1. amorphous Ge₅₀Si₁₂S₃₈ (at.%): ML-r2SCAN+D3 (remark: a learned potential made the glass) predicted gap without tail states 1.4 eV
2. orthorhombic TiAg₄SnTe₃Se₃ in Cmme: ML-r2SCAN meta-GGA static permittivity 11
3. tetragonal barium manganese phosphide (BaMn₂P₂) in I4/mmm, Mn/Ba site exchange, charge: 0: ML-r2SCAN+rVV10 energy to exchange two nearby atoms 5.0 eV
4. β-Al₀.₇₅In₀.₅Ga₀.₇₅O₃/β-Ga₁.₂₅Al₀.₇₅O₃ heterojunction on β-Al₁.₅In₀.₂₅Ga₀.₂₅O₃(−201): an ML model of a dielectric-dependent hybrid + SOC (remark: this method failed a lab check) hole barrier from the first layer into the second 0.5 eV
5. CaCd₂P₂(0001) [P-3m1] on a WSe₂(0001) [P6₃/mmc] substrate: ML-r2SCAN+rVV10 with HSE06 band edges valence offset (film less substrate) 0.8 eV
6. monoclinic SiSeS in P2₁/c, As incorporated on the Si sublattice: ML-HSE06 hybrid DFT (remark: further charges may be stable) transition level above valence band (+1/0) 1.5 eV
7. amorphous (Y₂O₃)₀.₃₄(Ta₂O₅)₀.₃₄(Al₂O₃)₀.₃₂: ML-HSE06 hybrid DFT (remark: a learned potential made the glass) predicted gap with tail states 5.1 eV
8. Ti(0001) bonded to LaInO₃(100): ML-r2SCAN+rVV10 with HSE06 band edges electron barrier 0.6 eV
9. monoclinic radium lanthanum silver telluride (RaLaAgTe₃) in P2₁/m, Ra on the La site, in the growth that favours it most: ML-r2SCAN+rVV10 with HSE06 band edges (remark: further charges may be stable) formation energy with Fermi level in mid gap 0.4 eV
10. I-42m Cu2ZnGeSe4(001) on I222 Ag2BaSnSe4(100): ML-r2SCAN+rVV10 with HSE06 band edges valence offset (film less substrate) 0.0 eV
11. rhombohedral (O₂)PtF₆ in R-3: ML-r2SCAN+rVV10 energy of formation -1.0 eV/atom
12. tetragonal U₁₈Ge₄SbAs in P4/nmm: ML-r2SCAN meta-GGA bulk modulus 107 GPa
13. Mg13Cd2Zn3Mn3O21 in Cm: ML-r2SCAN+U shear modulus 93 GPa
14. hexagonal V₂Ni₃Pd₄ intermetallic in P6₃/mcm: ML-r2SCAN meta-GGA plasma frequency 2.5 eV
15. Sr3Al4 in Immm: ML-r2SCAN meta-GGA plasma frequency 2.8 eV
16. NbV(BO3)2 in R-3: ML-r2SCAN meta-GGA bulk modulus 181 GPa